- Al14Cu7Ir9Si (Cmme, No. 67): ML-r2SCAN meta-GGA formation enthalpy -0.7 eV/atom